According to ML-r²SCAN+rVV10, a SrAgP(0001)/GeSb2Te4(0001) junction (remark: this method failed a lab check) has a work of separation of 0.72 J/m².
At the ML-r2SCAN meta-GGA level, a (60-1)-oriented surface of ScZr3N5 in C2/m (from the bulk band edges) shows an ionization potential of 4.45 eV.
At the ML-r2SCAN meta-GGA level, a (11-26)-oriented surface of Zr3O in R32 shows an adsorption energy of H by r2SCAN of -1.37 eV.
According to ML-r²SCAN+rVV10 with HSE06 band edges, Gd3BiO3(100) with a Fe(100) overlayer (remark: this method failed a lab check; 4f levels left out) has an electron barrier of 0.89 eV.
At the ML-r2SCAN meta-GGA level, MnNiZn2 in I4/mmm shows a plasma energy in r2SCAN of 5.78 eV.
According to ML-r2SCAN meta-GGA, AuLu on ZrO2 (remark: a learned potential made the glass) has a unrelaxed work of separation of 3.43 J/m².
According to ML-r2SCAN meta-GGA, Y3AuMg2 in P4/mmm has an estimated band gap of 0.00 eV.
At the ML-r2SCAN meta-GGA level, a (30-31)-oriented surface of Y6GaSi2 in P-62m shows a work function of 3.23 eV.
At the ML-HSE06+SOC level, InAs0.0625P0.9375/AlAs0.25P0.75 on Zn0.875Cd0.125Se(001) (remark: this method failed a lab check) shows an electron barrier from the first layer into the second of 0.02 eV.
At the ML-r²SCAN+rVV10 level, 1L HfS2 on a Ti2CCl2 electrode shows a unrelaxed work of separation of 0.24 J/m².
According to ML-r2SCAN meta-GGA, a neutral Sr vacancy (V(Sr)) in CaSr2ZnSi2O8 in P-3m1 (μ_Sr at the Sr-rich limit) has a formation energy of 9.56 eV.
According to ML-r2SCAN meta-GGA, Nb12In3Sb in Pmmm (remark: without LO-TO splitting) has a highest zone-center phonon frequency of 239 cm⁻¹.
At the ML-r2SCAN meta-GGA level, ZrNb2Ga6Ni9 in I-42d shows a formation energy of -0.41 eV per atom.
At the ML-r²SCAN+rVV10 level, a TiTc(110)/Ba3SiO5(112) junction (remark: this method failed a lab check) shows a work of separation of 0.95 J/m².
According to an ML model of a dielectric-dependent hybrid+SOC, the SrTiO3/Ca0.5Pb0.5SnO3 interface on a (001) La0.5Y0.5Ga0.25Sc0.75O3 substrate (remark: this method failed a lab check) has an electron barrier from the first layer into the second of 0.53 eV.
At the ML-HSE06+SOC level, ZnSe0.8125Te0.1875/Si0.96875Sn0.03125 on Si(001) (remark: this method failed a lab check) shows a hole barrier from the first layer into the second of -0.23 eV.
At the ML-r2SCAN meta-GGA level, Na3LaSnPdSe6 in C2/c shows a bulk modulus of 35.7 GPa.
According to ML-HSE06 hybrid DFT, a (100)-oriented surface of CaAg2TiS4 in I222 (from the bulk band edges) has an ionization potential of 5.38 eV.
At the ML-RPBE level, a (10-10)-oriented surface of In2Ni12As7 in P-6 shows an adsorption energy of H by RPBE of -0.31 eV.
At the ML-HSE06+SOC level, In0.0625Al0.9375P/Al0.375Ga0.625P on GaAs(110) (remark: this method failed a lab check) shows an electron barrier from the first layer into the second of 0.21 eV.
According to ML-r2SCAN meta-GGA, Hf4Ti2N3 in Cm has a plasma frequency of 2.91 eV.
According to ML-r2SCAN meta-GGA, a neutral Zr vacancy (V(Zr)) in ZrPdLa in P-62c (μ_Zr at the Zr-rich limit) has a formation energy of 2.01 eV.
At the ML-r2SCAN meta-GGA level, tin dissolved at low concentration in Sc in P63/mmc shows a heat of solution from its element of -1.77 eV.
At the ML-r²SCAN+rVV10 level, amorphous B65Al26Se9 oxide (remark: a learned potential made the glass) shows a Young's modulus of 42.8 GPa.
At the ML-r²SCAN with hybrid band edges level, the SiGe–Ti0.5Y0.5O1.27N0.32 interface (remark: a learned potential made the glass; this method failed a lab check) shows an electron barrier of 1.04 eV.
At the ML-r2SCAN meta-GGA level, KTi3Sb5 in P6/mmm shows an estimated band gap of 0.00 eV.
According to ML-HSE06 hybrid DFT, Gd2B4S9 in P21 has an electronic permittivity of 5.86.
According to ML-r²SCAN with HSE06 band edges, a Sb-on-Bi antisite defect (Sb(Bi)) in BiCu2SbS4 in P21/m (in the growth limit that most favours this defect) (remark: further charges may be stable) has a formation energy with Fermi level in mid gap of 0.05 eV.
At the ML-r2SCAN meta-GGA level, KNiBrO6 in P312 shows an estimated band gap of 1.72 eV.
At the ML-r2SCAN meta-GGA level, SrIr6In6 in Immm shows a plasma frequency of 3.49 eV.
At the ML-HSE06+SOC level, the Zn0.5625Cd0.4375S0.4375Se0.5625/ZnS0.5625Te0.4375 interface on a (001) GaAs substrate (remark: this method failed a lab check) shows an electron barrier from the first layer into the second of 0.73 eV.
At the ML-r²SCAN with HSE06 band edges level, the Sn–GaN(0001) interface (remark: this method failed a lab check) shows an electron barrier of 0.91 eV.